Calculated results with some random noise added

Task: estimate the approximate HSE06 result for N on P's site next to a vacancy of P in zinc-blende GaP (space group F-43m) (remark: N_P–v_P can rearrange into a lower defect; v_P can rearrange into a lower defect).
Answer: Eb for N_P× + V_P• ⇌ (N_P-V_P)• (positive if bound) 0.13 eV

Task: estimate the approximate HSE06 result for a defect pair of calcium substituting for gallium and indium substituting for gallium in β-gallium oxide (space group C2/m).
Answer: Eb for neutral pair from neutral constituents (positive if bound) -0.15 eV

Task: estimate the approximate HSE06 result for Cd on Ga's site next to Mn on Ga's site in wurtzite GaN (space group P63mc).
Answer: Eb for Cd_Ga′ + Mn_Ga• ⇌ (Cd_Ga-Mn_Ga)× (positive if bound) 0.52 eV

Task: estimate the approximate r²SCAN result for interstitial hafnium (Hf_i) diffusion in zinc-blende indium phosphide (charge state +4).
Answer: migration energy (Em) for three-dimensional transport 2.39 eV

Task: estimate the approximate HSE06 result for a defect pair of calcium substituting for zirconium and a hydrogen interstitial defect in monoclinic zirconia.
Answer: (1−/3−) defect level above the top of the valence band 3.85 eV

Q: What does approximate HSE06 give for S on O's site next to interstitial F in monoclinic HfO2 (space group P21/c) (remark: S_O–F_i(+3) can rearrange into a lower defect; S_O–F_i can rearrange into a lower defect; the host may rearrange around S_O–F_i(+3))?
A: The (3+/2+) defect level above the top of the valence band is 1.66 eV.

Task: estimate the approximate HSE06 result for a defect pair of nitrogen at a substitutional site and a carbon vacancy in carbon (space group Fd-3m).
Answer: Eb for N_C• + V_C× ⇌ (N_C-V_C)• (positive if bound) 1.91 eV

Task: estimate the approximate HSE06 result for a defect pair of boron substituting for carbon and scandium substituting for silicon in 4H-silicon carbide (remark: B_C–Sc_Si can rearrange into a lower defect).
Answer: Eb for neutral pair from neutral constituents (positive if bound) 1.94 eV

Task: estimate the approximate HSE06 result for Ge on Al's site next to Si on Al's site in alpha-Al2O3 (space group R-3c).
Answer: Eb for neutral pair from neutral constituents (positive if bound) 3.31 eV

Q: What does approximate HSE06 give for N on O's site next to P on Si's site in alpha-quartz SiO2 (space group P3221)?
A: The Eb for neutral pair from neutral constituents (positive if bound) is 5.1 eV.

Task: estimate the approximate HSE06 result for a defect pair of carbon at a substitutional site and a hydrogen interstitial defect in diamond-cubic germanium (space group Fd-3m).
Answer: Eb for C_Ge× + H_i′ ⇌ (C_Ge-H_i)′ (positive if bound) 1.15 eV

Task: estimate the approximate HSE06 result for a defect pair of aluminum substituting for silicon and magnesium substituting for silicon in β-silicon nitride.
Answer: Eb for Al_Si′ + Mg_Si′′ ⇌ (Al_Si-Mg_Si)′′′ (positive if bound) -1.69 eV

Q: What does approximate HSE06 give for a defect pair of gallium substituting for germanium and gallium substituting for germanium in tetragonal germanium dioxide?
A: The (0/1−) defect level below the bottom of the conduction band is 3.77 eV.

Q: What does approximate HSE06 give for a defect pair of phosphorus at a substitutional site and a silicon vacancy in silicon-I?
A: The (0/1−) defect level above the top of the valence band is 0.97 eV.

Task: estimate the approximate HSE06 result for interstitial gallium (Ga_i) diffusion in bixbyite scandium oxide (charge state +3).
Answer: migration energy (Em) for three-dimensional transport 1.63 eV

Q: What does approximate HSE06 give for Ag on Zn's site next to Na on Zn's site in wurtzite ZnO (space group P63mc) (remark: a level of Na_Zn may be missing)?
A: The Eb for Ag_Zn′ + Na_Zn′ ⇌ (Ag_Zn-Na_Zn)′′ (positive if bound) is -1.05 eV.

Task: estimate the approximate HSE06 result for W on Mo's site next to a vacancy of Mo in 2H-MoS2 (space group P63/mmc).
Answer: Eb for neutral pair from neutral constituents (positive if bound) 0.09 eV

Q: What does approximate HSE06 give for a defect pair of calcium substituting for aluminum and a hydrogen interstitial defect in wurtzite aluminum nitride?
A: The Eb for neutral pair from neutral constituents (positive if bound) is 5.1 eV.

Task: estimate the approximate HSE06 result for a defect pair of boron substituting for silicon and boron substituting for silicon in zircon-type hafnium silicate (remark: the host may rearrange around B_Si–B_Si(0)).
Answer: Eb for neutral pair from neutral constituents (positive if bound) 0.38 eV

Q: What does approximate HSE06 give for a defect pair of nitrogen substituting for arsenic and tin substituting for gallium in zinc-blende gallium arsenide (space group F-43m)?
A: The Eb for N_As× + Sn_Ga• + 2 e⁻ ⇌ (N_As-Sn_Ga)′ (positive if bound) is 0.39 eV.

Task: estimate the approximate HSE06 result for a defect pair of carbon substituting for sulfur and molybdenum substituting for tungsten in 2H-tungsten disulfide.
Answer: Eb for C_S′ + Mo_W× ⇌ (C_S-Mo_W)′ (positive if bound) 0.32 eV

Q: What does approximate r²SCAN give for interstitial copper (Cu_i) diffusion in anatase titanium dioxide (charge state +1)?
A: The migration energy (Em) for three-dimensional transport is 0.37 eV.

Task: estimate the approximate HSE06 result for a defect pair of carbon substituting for nitrogen and a nitrogen monovacancy in sinoite (disilicon dinitride oxide) (remark: C_N–v_N(+1) can rearrange into a lower defect; C_N–v_N(0) can rearrange into a lower defect; C_N–v_N can rearrange into a lower defect).
Answer: (1+/0) defect level above the top of the valence band 1.34 eV

Task: estimate the approximate HSE06 result for Ge on Y's site next to interstitial O in cubic Y2O3 (space group Ia-3).
Answer: Eb for Ge_Y• + O_i× ⇌ (Ge_Y-O_i)• (positive if bound) 0.44 eV